* HfCoGa2 (P4/mmm): ML-r²SCAN Drude plasma energy ħΩ_p 4.23 eV
* Ta11In2GeC6 (P-3m1): ML-r²SCAN Drude plasma energy ħΩ_p 3.20 eV
* Ti3Al2 (P4/mbm): ML-r²SCAN Drude plasma energy ħΩ_p 2.42 eV
* Hf3CoSi3 (C2/m): ML-r²SCAN Drude plasma energy ħΩ_p 2.20 eV
* Ca2Ga8Al (Imm2): ML-r²SCAN Drude plasma energy ħΩ_p 5.06 eV
* Ti2PdB8 (P4/mmm): ML-r²SCAN Drude plasma energy ħΩ_p 3.90 eV
* GaSi2Mo5Pt (P1): ML-r²SCAN Drude plasma energy ħΩ_p 2.65 eV
* YAu3Ru2 (Cmmm): ML-r²SCAN Drude plasma energy ħΩ_p 3.98 eV
* Sc4Pd2Te5 (P2/m): ML-r²SCAN Drude plasma energy ħΩ_p 1.92 eV
* Y5CuAgBi (Fmmm): ML-r²SCAN Drude plasma energy ħΩ_p 2.03 eV
* Ge3As2PRu4Rh8 (Pnma): ML-r²SCAN Drude plasma energy ħΩ_p 2.71 eV
* ZrV4GeO2 (Cmmm): ML-r²SCAN Drude plasma energy ħΩ_p 2.56 eV
* Sr10La2Sb4N3 (R-3): ML-r2SCAN+rVV10 Drude plasma energy ħΩ_p 1.49 eV
* Ta11WSi24 (C2): ML-r²SCAN Drude plasma energy ħΩ_p 2.76 eV
* MnTi2Se6 (C2/m): ML-r2SCAN+rVV10 Drude plasma energy ħΩ_p 1.51 eV
* Mg2Ni2AgZn5 (P4/mbm): ML-r²SCAN Drude plasma energy ħΩ_p 5.18 eV